Estimated by a model fitted to DFT

Crystal  Symmetry  Case  Theory  Result
HfO$_{2}$  Pca2$_{1}$  Na incorporated on the Hf sublattice next to N incorporated on the O sublattice (Na$_{Hf}$–N$_{O}$)  ML-estimated HSE06  pairing energy ((N$_{O}$-Na$_{Hf}$)$^{0}$ formed from N$_{O}^{3+}$ + Na$_{Hf}^{3-}$, positive if bound) 2.81 eV
4H-SiC  P6$_{3}$mc  Mg incorporated on the Si sublattice next to Ba incorporated on the Si sublattice (Mg$_{Si}$–Ba$_{Si}$)  surrogate HSE06  pairing energy ((Ba$_{Si}$-Mg$_{Si}$)$^{0}$ formed from Ba$_{Si}^{0}$ + Mg$_{Si}^{0}$, positive if bound) 1.47 eV
monoclinic ZrO$_{2}$  -  Zn incorporated on the Zr sublattice next to Ga incorporated on the Zr sublattice (Zn$_{Zr}$–Ga$_{Zr}$)  estimated HSE06  pairing energy ((Ga$_{Zr}$-Zn$_{Zr}$)$^{1+}$ formed from Ga$_{Zr}^{0}$ + Zn$_{Zr}^{1+}$, positive if bound) 1.1 eV
wurtzite GaN  P6$_{3}$mc  Sr incorporated on the Ga sublattice next to Sn incorporated on the Ga sublattice (Sr$_{Ga}$–Sn$_{Ga}$)  ML-predicted HSE06  pairing energy ((Sn$_{Ga}$-Sr$_{Ga}$)$^{0}$ formed from Sn$_{Ga}^{1+}$ + Sr$_{Ga}^{1-}$, positive if bound) 0.4 eV